Every entry in this file is a machine-learned estimate of what the listed functional would return, not a calculated or measured result. Some random noise has been added.

Question: For the Cr(110)-on-Fe2P-type Pd2Si(10-11) interface carrying 0.57 ML of N (remark: this method has passed no lab check, and failed one on pairs that react), what is the work of adhesion (energy per area to part the interface into relaxed surfaces, leaving the impurity where the energy is lower) in estimated r2SCAN+rVV10? Answer: about 1.70 J/m².
For ZrSiO4 (I41/amd) containing substitutional Cr on the Zr site and an interstitial Nb atom as nearest neighbours, the estimated HSE06 neutral-pair binding energy is 7.73 eV.
Evaluating the neutral-pair binding energy for a single Mn interstitial immediately neighbouring substitutional Na on the Ge site in Ge (Fd-3m) with estimated HSE06 gives about 2.0 eV.
Estimated r2SCAN | an interface between VGe2 and SiGe(001) containing the Se_Si substitutional defect (remark: an idealized interface) | interfacial segregation energy | -2.2 eV
With exchange and correlation described by estimated HSE06, the binding energy (separated minus paired, all defects neutral) for a defect pair in SiGe (F-43m) with Sc at an interstitial site next to an extra Pd atom between lattice sites is about 1.5 eV.
